- orthorhombic AgGeF3 (Pnma, orthorhombic): ML-r²SCAN mh* 3.11 m_0
- film of Y(0001) on ScN(001) (rock salt structure): ML-r2SCAN+rVV10 with HSE06 band edges n-type barrier height -0.48 eV